| formula | space group | case | functional | remark | ionization potential [eV] |
|---|---|---|---|---|---|
| (001)-oriented Sb₄(As₂Se₆)₃ surface | P2₁/c, monoclinic | from the bulk band edges | ML-DFT-HSE06 | - | 5.68 |
| (100)-oriented Sm₂Y₂C₃ surface | Pna2₁, orthorhombic | from the bulk band edges | ML-DFT-r2SCAN | 4f levels left out | 2.80 |